{"formula": "Pt in the Al matrix (T = 550 K)", "xc": "ML-r²SCAN", "free energy of solute segregation to grain boundaries [eV]": -0.57}
{"formula": "Ag8Bi2Se7Si (110) surface", "sg": "P4/mmm", "xc": "ML-r²SCAN", "WF [eV]": 4.75}
{"formula": "Co5Si3 (104) surface", "sg": "P4/mmm", "xc": "ML-r²SCAN", "γ_surf [J/m²]": 1.80}
{"formula": "NbH10C4OS2Cl3 (101) surface", "sg": "P1", "case": "from the bulk band edges", "xc": "ML-r²SCAN+rVV10", "ionization energy [eV]": 6.57}
{"formula": "Sr3Fe2B3RhO12", "sg": "P-1", "xc": "ML-r²SCAN+U", "remark": "without LO-TO splitting", "maximum zone-center phonon frequency (no LO-TO splitting) [cm^-1]": 1273}
{"formula": "Ga6O14Sr5", "sg": "Cmc21", "case": "Ga-on-Sr antisite", "xc": "ML-r²SCAN with HSE06 band edges", "remark": "further charges may be stable", "(0/-) CTL above the VBM [eV]": 3.33}
{"formula": "orthorhombic SrBi2Ta2O9(100) on rhombohedral Al2O3(11-23)", "xc": "ML-r²SCAN+rVV10", "remark": "this method failed a lab check", "W_sep [J/m²]": 1.80}
{"formula": "BaBi6Se10 (10-14) surface", "sg": "R-3m", "case": "from the bulk band edges", "xc": "ML-r²SCAN+rVV10", "ionization energy [eV]": 4.97}
{"formula": "CaO4Sc2", "sg": "P2/m", "xc": "ML-HSE06", "predicted VBM–CBM gap [eV]": 4.72}
{"formula": "Al3Sc(111)/KMgF3(110) (cubic perovskite type) interface", "xc": "ML-r²SCAN+rVV10", "remark": "this method failed a lab check", "W_sep [J/m²]": 0.63}
{"formula": "F27Ga2Sb3Xe2", "sg": "Cc", "xc": "ML-r²SCAN+rVV10", "effective mass of holes [m0]": 37}
{"formula": "Sr7Zn5", "sg": "C2/m", "xc": "ML-r²SCAN", "room-temperature resistivity [micro-ohm cm]": 83}
{"formula": "a-SiO2/a-HfO2 interface with PmO_x interlayer (Pm dose 10.9×10¹⁴ cm⁻²)", "xc": "ML-r²SCAN", "remark": "a learned potential made the glass; this method failed a lab check; the HfO2 is largely crystalline", "threshold voltage shift [V]": -0.546}
{"formula": "TiZn3/GaN(000-1)", "xc": "ML-r²SCAN", "γ_int [J/m²]": 0.33}
{"formula": "MgNdO4Sc", "sg": "Pnma", "xc": "ML-r²SCAN", "remark": "4f levels left out", "predicted VBM–CBM gap [eV]": 3.98}
{"formula": "AlC2LiSi (21-2) surface", "sg": "P21/c", "xc": "ML-r²SCAN", "ionization energy [eV]": 3.79}